intermetallic Ca3RhIn2Al3 (space group P-62m, #189) by ML-r2SCAN -> speed of longitudinal sound waves 4.77 km s⁻¹
Y4AuS3 (space group R32) by ML-r2SCAN -> speed of longitudinal sound waves 4.87 km s⁻¹
radium bismuth oxide (Ra3Bi2O6) (space group I4/mmm, #139) by ML-r2SCAN -> speed of longitudinal sound waves 3.67 km s⁻¹
intermetallic NbZrTiZn (space group P4mm, #99) by ML-r2SCAN -> speed of longitudinal sound waves 4.79 km s⁻¹